Calculated results with some random noise added

## Sc2O3, -1 state of interstitial F atoms, bixbyite
approximate r2SCAN results
long-range migration barrier (in all three dimensions): 1.59 eV

## MoS2 (P63/mmc), migration of interstitial Au, bulk 2H, charge +1
approximate HSE06 results
remark: r2SCAN's barrier changed by -0.11 eV from the smaller supercell to the larger, so it may not be converged in the cell's size
diffusion barrier (within the (0 0 1) plane): 0.38 eV

## C (Fd-3m), substitutional Sn on the C site paired with one C atom in an interstitial position at nearest-neighbour distance
approximate HSE06 results
remark: Sn_C–C_i(0) may not be converged; Sn_C–C_i(-1) may not be converged
location of ε(0/-1) above the valence band edge: 3.05 eV

## crystalline InGaZnO4, with Ga and Zn ordered in rows, W on In's site next to interstitial F
approximate HSE06 results
remark: F_i can rearrange into a lower defect
binding energy (Fermi level at the conduction band's bottom): 0.76 eV

## cubic GaAs, first-neighbour pair formed by Zn substituting for Ga and Zn occupying one Ga site
approximate HSE06 results
ε(-1/-2) − E_V: -0.27 eV

## AlAs, -1 state of diffusing H interstitials, zinc-blende
approximate r2SCAN results
activation energy for migration (in all three dimensions): 1.91 eV

## c-In2O3, N at an O site
approximate HSE06 results
+2/0 charge-state transition energy above the VBM: 1.51 eV

## beta-Ga2O3, one Be atom in place of a host Ga atom paired with substitutional Zn on the Ga site at nearest-neighbour distance
approximate HSE06 results
E(0/-1) − E_VBM: 1.53 eV

## HfSiO4 (I41/amd), Na_i^+1, zircon-type
approximate r2SCAN results
migration enthalpy (along [0 0 1]): 0.22 eV

## c-Si, Pt on Si's site next to interstitial C
approximate HSE06 results
remark: Pt_Si–C_i can rearrange into a lower defect; at or just beyond a band edge in HSE06
-1/-2 ionization level above the VBM: 1.06 eV

## AlN (P63mc), sulfur migration by the interstitial mechanism, wurtzite, charge 0
approximate r2SCAN results
long-range migration barrier (in all three dimensions): 2.05 eV

## Hf0.5Zr0.5O2 in hafnia's polar orthorhombic form, with Hf and Zr in alternate (001) planes, one Al atom in place of a host Zr atom directly beside W on the Hf sublattice
approximate HSE06 results
energy released by the reaction Al_Zr(-1) + W_Hf(-1) → Al_Zr–W_Hf(-2): 0.62 eV

## GaSb, interstitially diffusing Cu with charge +1, zinc-blende
approximate HSE06 results
long-range migration barrier (in all three dimensions): 0.68 eV

## germanium, interstitial Mn atom with charge +1, unpaired electrons: 4
approximate r2SCAN results
remark: At the lowest form or the saddle a carrier is only weakly bound, and spreads over much of the supercell
hopping barrier for long-range diffusion (in all three dimensions): 0.5 eV

## zinc-blende ZnS, one Al atom in place of a host Zn atom immediately neighbouring Ag substituting for Zn
approximate HSE06 results
position of the +1/0 level above the VBM: 0.07 eV

## BeO (P63mc), +2 state of interstitial Pd atoms, wurtzite
approximate r2SCAN results
hopping barrier for long-range diffusion (in all three dimensions): 1.09 eV

## 4H-SiC (P63mc), Ti_Si-C_i complex
approximate HSE06 results
association energy for Ti_Si(0) + C_i(-1) → Ti_Si–C_i(-1): 1.92 eV

## alpha-GaN, Al_Ga-As_N complex
approximate HSE06 results
+1/0 level, VBM-referenced: -0.03 eV

## rock-salt MgO, interstitial Hf with charge +2, unpaired electrons: 2
approximate r2SCAN results
remark: If the spin changes on the way, to 0 unpaired electrons, the barrier in r2SCAN could be as low as 0.82 eV; If the spin changes on the way, to 0 unpaired electrons, the barrier in HSE06 could be as low as 0.78 eV
long-range migration barrier (in all three dimensions): 1.84 eV

## θ-Al2O3, first-neighbour pair formed by Hf on the Al sublattice and Hf at a site normally held by Al
approximate HSE06 results
(+2/+1) level measured from the valence band maximum: 4.5 eV

## α-quartz SiO2 (P3221), C at a Si site next to a Cu_i interstitial
approximate HSE06 results
remark: C_Si–Cu_i(-2) can rearrange into a lower defect; the host may rearrange around C_Si–Cu_i(-2); some electrons of C_Si–Cu_i(-2) may be the host's own; C_Si–Cu_i(-3) can rearrange into a lower defect; the host may rearrange around C_Si–Cu_i(-3); some electrons of C_Si–Cu_i(-3) may be the host's own; C_Si–Cu_i(-3) may not be converged; C_Si–Cu_i can rearrange into a lower defect
-2/-3 thermodynamic level (from VBM): 7.71 eV

## monoclinic HfO2, Ti in place of one Hf atom beside substitutional Al on the Hf sublattice
approximate HSE06 results
remark: the host may rearrange around Al_Hf–Ti_Hf(+1)
+1/0 transition level relative to the CBM (downward): 4.77 eV

## tetragonal rutile SnO2, substitutional N on the O sublattice paired with N replacing an O atom
approximate HSE06 results
defect-pair binding energy for N_O(0) + N_O(0) → N_O–N_O(0): -0.35 eV

## ZnTe (F-43m), vacancy-mediated Na_Zn (V_Zn partner), q = -3, zinc-blende
approximate HSE06 results
remark: The guest and the vacancy have formal charges of one sign, so they may repel, and be kept together only by the definition; In r2SCAN a form with the empty site further from the guest, or the host further rearranged, lies up to 0.2 eV below the lowest compact form
migration barrier (in all three dimensions): 0.96 eV

## β-Si3N4 (P63/m), complex of substitutional B on the Si sublattice and a Ti_Si substitution
approximate HSE06 results
binding energy associated with B_Si(-1) + Ti_Si(-1) → B_Si–Ti_Si(-2): -0.37 eV

## zinc-blende InP, O_P-V_In pair
approximate HSE06 results
remark: O_P–v_In can rearrange into a lower defect; v_In can rearrange into a lower defect
binding energy of the -1 complex: 1.47 eV

## quartz-type GeO2, interstitial N atom in charge state +3
approximate r2SCAN results
activation energy for migration (along [0 0 1]): 0.86 eV

## m-ZrO2, La on Zr's site next to N on O's site
approximate HSE06 results
remark: the host may rearrange around La_Zr–N_O(+4)
binding energy of the pair in charge state +4: 1.3 eV

## zircon, ZrSiO4, F occupying one O site next to a vacancy on the Zr sublattice
approximate HSE06 results
binding energy (attraction positive) for F_O(+1) + v_Zr(-2) → F_O–v_Zr(-1): 1.58 eV

## zinc-blende GaP, H interstitial beside substitutional Zn on the Ga sublattice
approximate HSE06 results
energy gain upon Zn_Ga(-1) + H_i(-1) → Zn_Ga–H_i(-2): -0.24 eV

## Y3Al5O12 (Ia-3d), migration of interstitial Ag, garnet, charge +1
approximate r2SCAN results
energy barrier for diffusion (excluding formation) (in all three dimensions): 0.57 eV